Predictions of a model fitted to DFT for materials that may not exist.

[ML-r2SCAN+rVV10] F-43m ZnSe(110) on R-3 CaPdF6(01-12) (remark: this method failed a lab check): W_sep = 0.49 J m⁻²
[ML-HSE06] W2ZnCa2SO10 (#62): high-frequency dielectric constant ε_∞ = 3.62
[ML-r2SCAN with hybrid band edges] a-Si0.6Ge0.4O2 deposited on SiGe (remark: a learned potential made the glass; this method failed a lab check): barrier height for electrons going from the semiconductor to the insulator = 2.39 eV
[ML-r2SCAN+rVV10] SnZrS3 (#36), (010) face: E_surf = 0.18 J m⁻²
[ML-r2SCAN] RhSrKO3 (#12): predicted band-gap energy = 0.57 eV
[ML-r2SCAN] Au3Ge2P4 (C2/c), (11-1) surface: E_vac − E_F = 5.03 eV
[ML-r2SCAN+rVV10] Lu4Nb3AsO16 (P-4), (001) surface: E_surf = 1.27 J m⁻²
[ML-r2SCAN] AlCd4Hf5 (#123), (110) face: E_vac − E_F = 4.12 eV
[ML-r2SCAN and HSE06] Au2CaSr4O8 (#139): static dielectric constant ε_0 = 13.7
[ML-HSE06] Cu2UO2(PO4)2 (C2/m): high-frequency dielectric constant ε_∞ = 3.17
[ML-r2SCAN+rVV10] cubic SrO(100) covered by β-PbF2(110), fit 2 (remark: this method failed a lab check): W_sep = 0.73 J m⁻²
[ML-r2SCAN+rVV10 with HSE06 band edges] tetragonal ZnGeAs2(110) covered by tetragonal VNi3(101) (remark: this method failed a lab check): Schottky barrier to the conduction band = 0.55 eV
[ML-r2SCAN+rVV10] Ca(001)/Ta-terminated TaN(0001) (tungsten carbide type) interface (remark: this method failed a lab check): W_sep = 2.28 J m⁻²
[ML-r2SCAN+rVV10] Ra3ZnSiRuO5 (P1), (010) surface: ionization potential = 1.87 eV
[ML-r2SCAN+rVV10] Cr(110)/orthorhombic perovskite-structured LaGaO3(120) interface (remark: this method failed a lab check): W_sep = 2.25 J m⁻²
[an ML model of the study of adsorption in HSE06 (starting from r2SCAN+rVV10's structures)] CuAsSe (C2/m), (100) surface: hybrid-DFT (HSE06) adsorption energy for *H = 0.46 eV
[ML-r2SCAN] amorphous Mo53B42C5 (remark: a learned potential made the glass; the modulus is about 15% above a fully relaxed glass's): Young's modulus = 276 GPa
[ML-r2SCAN+U] GdZn7Ni11BO32 (Cm): G = 61 GPa
[ML-r2SCAN] non-crystalline 83Ga2O3–17Y2O3 (mol%) (remark: a learned potential made the glass): ΔE_form = -2.47 eV per atom
[ML-r2SCAN+rVV10] NaLa3GeSe3 (I4132), neutral Ge vacancy, Ge-rich: E_form = 2.19 eV
[ML-r2SCAN] Tl3PtDy5 (#193): B_0 = 67 GPa
[ML-r2SCAN] Al2ScY (#123): B_0 = 72 GPa
[ML-HSE06] MnAl3P4O16 (#83): predicted band-gap energy = 2.85 eV
[ML-r2SCAN] ThZn2Rh4Fe (#194): Drude plasma energy ħΩ_p = 3.09 eV
[ML-r2SCAN] Mg3AlBi5Se6S6 (Cm), (101) surface: E_surf = 0.33 J m⁻²
[ML-r2SCAN+rVV10] Ba7Y3Mg3Ge3Pt2 (P-43m): G = 16.6 GPa
[an ML model of the study of adsorption in HSE06+D4 (starting from r2SCAN's structures)] Ti3ZrN4 (#166), (10-17) face: CO adsorption energy (HSE06+D4) = -1.12 eV
[ML-HSE06 + spin-orbit coupling] AlxGa1−xN (x = 0.125)/In0.1875Al0.1875Ga0.625N (substrate: GaN(0001)) (remark: this method failed a lab check): barrier height for electrons going from the first layer to the second layer = -0.45 eV
[ML-r2SCAN, from the Fermi surface] ZnRh2Ta (#225): mean plasma energy ħω_p = 4.14 eV
[ML-r2SCAN+rVV10 with HSE06 band edges] rhombohedral B6P(10-11)/delafossite CuCrO2(01-12) heterojunction: barrier height for holes going from the film to the substrate = -0.15 eV
[ML-r2SCAN] Zn23Sr6Sb (#225), interchange of one Sr atom and one Zn atom, charge: 0: total energy change on exchanging the positions of two nearby atoms = 2.44 eV
[ML-r2SCAN] Hf (#194), single chromium impurity atom: enthalpy of solution from the pure element = 0.82 eV